Surrogate-model predictions for real and hypothetical materials (not calculations)

ML-r2SCAN+rVV10 gives HfAgSe4 [P2/m] a predicted band gap E_g of 0.00 eV.
ML-r²SCAN predicts that PbCu4(SeO3)4Br2 [C2/c] has an effective mass of a hole (m*_h) of 7.6 mₑ.
ML-r2SCAN+rVV10 predicts that melt-quenched amorphous Te-Se-Sb-S (25 at.% Se, 22 at.% Sb and 22 at.% S, balance Te) (remark: a learned potential made the glass) has a volumetric mass density of 4.96 g cm⁻³.
ML-r2SCAN+rVV10 predicts that a neutral missing oxygen atom in Co3B7O13I [P-1] (O-rich growth conditions) has a defect formation energy of 5.91 eV.
ML-r²SCAN gives the (201) surface plane of YPtIn [Pnma] a surface energy per unit area of 1.24 J/m2.
ML-r2SCAN+rVV10 gives P-1 Ca2V2O7(001) on P-3m1 ZrS2(0001) (remark: this method failed a lab check) an ideal work of separation (W_sep) of 0.31 J/m2.
ML-r²SCAN predicts that a dilute solid solution of iridium in fcc Ag has a heat of solution ΔH_sol from the pure element of 1.64 eV.
ML-r2SCAN, quasi-harmonic to first order gives Au11IrSi12 [P4/mmm] an α_V/3 at 300 K (r2SCAN) of 10.4 10⁻⁶/K.